Please note that all values here are machine-learned estimates of the indicated method's results, not actual calculations or measurements. Some random noise has been added.

The binding energy E_b (neutral pair from neutral constituents, isolated defects minus complex) for an interstitial iron atom next to a substitutional cobalt atom (Fe_i–Co_Si) in diamond cubic Si (Fd-3m), according to estimated HSE06 hybrid DFT, is 2.0 eV.
For the S2N2V complex in elemental silicon (Si) (remark: all defects neutral), the cumulative binding energy expected from estimated HSE06 hybrid DFT is 10.63 eV.
Entry for the O–As complex (Oᵢ–As_Ge) in zinc-blende GeSi (F4̄3m, ordered mixed crystal): estimated HSE06 hybrid DFT binding energy Eb (> 0 is attractive) for neutral pair from neutral constituents = about 0.7 eV.
Next is the Zr_Si-Au_Ge associate in zinc-blende Si₀.₅Ge₀.₅ (ordered mixed crystal), where estimated HSE06 hybrid DFT puts the pair binding energy (neutral defects, energy released on pairing) at 1.4 eV.
The value we adopt for the estimated r2SCAN meta-GGA work of separation after relaxation of an interface holding 13.1 atoms/nm² of Si between Pd(001) and B-terminated Mo2B(001) (remark: not checked against measurements) is 2.95 J/m^2.
Using estimated r2SCAN meta-GGA, we find that the best-site segregation energy (interface minus semiconductor interior) for the P_Si substitutional defect at the buried interface of Ta2Co-covered Si(100) (remark: an idealized interface) is -0.82 eV.
Property: binding energy Eb (neutral defects, energy cost of separating the pair); system: the W–vacancy pair in α-Ge; estimated HSE06 hybrid DFT value: about 1.66 eV.
The interface segregation energy that estimated r2SCAN meta-GGA assigns to the B_i defect where Zr2Si meets Si(111) (remark: an idealized interface) is -4.6 eV.
